Machine-learning estimates, not calculations

With ML-r2SCAN+rVV10, we obtain for WSi<sub>2</sub>(001) on a GaSb(110) substrate (remark: this method failed a lab check: work of separation) an ideal work of separation of 1.51 J m⁻².
With ML-r2SCAN+rVV10, we obtain for Bi<sub>2</sub>GeO<sub>5</sub>(100) on a SiS<sub>2</sub>(110) substrate an ideal work of separation of 0.22 J m⁻².
With ML-r2SCAN+rVV10, we obtain for Y(0001) on a Nb<sub>2</sub>C(01−11) substrate (remark: this method has passed no lab check, and failed one on pairs that react) an ideal work of separation of 2.97 J m⁻².
With ML-r2SCAN+rVV10, we obtain for MgSe(100) on a CuScO<sub>2</sub>(11-20) substrate an ideal work of separation of 0.94 J m⁻².
Calculations on Nb<sub>2</sub>O<sub>5</sub>(100) on a Rb<sub>2</sub>PtS<sub>2</sub>(011) substrate with ML-r2SCAN+rVV10 yield an ideal work of separation of 0.56 J m⁻².
Calculations on CuZn(110) on an YSi(111) substrate with ML-r2SCAN+rVV10 (remark: this method has passed no lab check, and failed one on pairs that react) yield an ideal work of separation of 2.11 J m⁻².
Calculations on I4/mcm Nb5Ge3(101) on P6/mmm BaAg5(0001) with ML-r2SCAN+rVV10 yield an ideal work of separation of 2.19 J m⁻².
Calculations on I-42m Cu2WS4(001) on Fd-3m C(110) with ML-r2SCAN+rVV10 yield an ideal work of separation of 0.31 J m⁻².
With ML-r2SCAN+rVV10, we obtain for orthorhombic Ba2ZnBi2 (010) on a tetragonal K2PtCl4 (001) substrate an ideal work of separation of 0.35 J m⁻².
With ML-r2SCAN+rVV10, we obtain for LaOBr(001) on a SrZn<sub>2</sub>As<sub>2</sub>(10-11) substrate an ideal work of separation of 0.32 J m⁻².
With ML-r2SCAN+rVV10, we obtain for HfGe<sub>2</sub>(010) on a LaRu<sub>2</sub>(110) substrate an ideal work of separation of 3.76 J m⁻².
Calculations on cubic ZrO<sub>2</sub>(110) on an OsP<sub>2</sub>(001) substrate with ML-r2SCAN+rVV10 yield an ideal work of separation of 1.5 J m⁻².
Calculations on TiTc(100) on a RuO<sub>2</sub>(101) substrate with ML-r2SCAN+rVV10 yield an ideal work of separation of 4.49 J m⁻².
With ML-r2SCAN+rVV10, we obtain for Al(111) on a MnPt(001) substrate an ideal work of separation of 3.95 J m⁻².
Calculations on Nb<sub>3</sub>Ge(111) on a Bi<sub>2</sub>Se<sub>3</sub>(0001) substrate with ML-r2SCAN+rVV10 (remark: this method failed a lab check: work of separation) yield an ideal work of separation of 2.42 J m⁻².
Calculations on Fm-3m YSe(100) on Pa-3 CoS2(100) with ML-r2SCAN+rVV10 yield an ideal work of separation of 2.47 J m⁻².
Calculations on I4/mmm TiGa3(112) on Pm-3m ScPt3(110) with ML-r2SCAN+rVV10 yield an ideal work of separation of 4.02 J m⁻².
Calculations on Na(110) on an Ag<sub>2</sub>BaGeS<sub>4</sub>(001) substrate with ML-r2SCAN+rVV10 (remark: this method failed a lab check: work of separation) yield an ideal work of separation of 0.71 J m⁻².
Calculations on P63/mmc WB2(0001) on Pm-3m Sc3InN(110) with ML-r2SCAN+rVV10 yield an ideal work of separation of 3.12 J m⁻².
Calculations on P-62m TaN(10-10) on Pnnm FeAs2(010) with ML-r2SCAN+rVV10 (remark: this method failed a lab check: work of separation) yield an ideal work of separation of 3.32 J m⁻².
Calculations on Ag<sub>3</sub>Sn(001) on a tetragonal YSi<sub>2</sub>(101) substrate with ML-r2SCAN+rVV10 yield an ideal work of separation of 1.76 J m⁻².
With ML-r2SCAN+rVV10, we obtain for Cu(111) on InTaO4(010) (wolframite structure) (remark: this method failed a lab check: a work of adhesion's change between two substrates) an ideal work of separation of 1.38 J m⁻².
Calculations on SrHg(100) on a NbAs<sub>2</sub>(20-1) substrate with ML-r2SCAN+rVV10 yield an ideal work of separation of 2.24 J m⁻².
With ML-r2SCAN+rVV10, we obtain for TiGe<sub>2</sub>(111) on a Ge<sub>3</sub>N<sub>4</sub>(10-10) substrate (remark: this method failed a lab check: work of separation) an ideal work of separation of 2.74 J m⁻².